Q: What does ML-r2SCAN with HSE06 band edges give for TaNi3 on SiGe(110) (remark: this method failed a lab check)?
A: The electron Schottky barrier is 0.65 eV.